Estimates, from a fitted model

Columns: ML-estimated enthalpy of formation ΔH_f [eV/atom]; ML-estimated polycrystalline shear modulus [GPa]; ML-estimated thermal conductivity [W/(m K)]
KGa₂Br₇ is -1.27, 5.3, 0.60
Co3P is -0.40, 74, 3.55
KCl₀.₀₇Br₀.₉₃ is -2.05, 7.8, 2.69
TbH₃ is -0.63, 53, 6.2
Nd₃Fe₅I₄O₂₂ is -1.73, 35.3, 2.24
Mg6Ti3N8 is -1.31, 91, 6.0
LiReS₄ is -0.63, 15.0, 3.61
Cs₄MgCl₆ is -2.32, 7.9, 0.52
TmCd₃Sb₃ is -0.37, 22.2, 1.55
LiIn₅O₈ is -1.93, 57, 7.6
K3Al3CuF14 is -3.42, 27.4, 2.33
Cs₃TeI₇Cl₆ is -0.99, 5.2, 0.318
Cd3Te2O7 is -1.29, 22.7, 1.42
NH₄Fe(SeO₄)₂ is -0.94, 17.3, 1.68
Eu₃SiS is -1.33, 25.9, 1.23
Mo₃Sb₅.₈Te₁.₂ is -0.16, 61, 3.82
Rb6Sc2HBr13 is -1.90, 7.0, 0.56
Pr₃CBr₅ is -1.85, 14.4, 0.89
InPd₃ is -0.48, 49.8, 56
B₀.₈Au₀.₂F₃ [P6₁22, no. 178] is -2.56, 9.5, 2.26
ordered In₀.₅Ga₀.₅Ba is -0.46, 14.6, 3.51
Zr₀.₈₇Sc₀.₁₃O₁.₉₁₇₄ is -3.80, 87, 2.75
Eu₃Ti₄ is -0.02, 18.7, 3.47
Ce5Lu5Sn4Pb3 is -0.73, 34.0, 0.97